Formula & Space group & System & Theory & Remark & Result \\
\hline
Sr$_{3}$In$_{2}$As$_{4}$ & C2/c & carbon atom occupying an arsenic lattice site, growth conditions most conducive to defect formation & ML-r2SCAN+rVV10 with HSE06 band edges & further charges may be stable & formation energy with Fermi level in mid gap 2.83 eV \\
Mg$_{2}$ZnO$_{3}$ & Imm2 & - & ML-r2SCAN+rVV10, without spin-orbit coupling, over all directions & - & mean electron effective mass 0.34 electron masses \\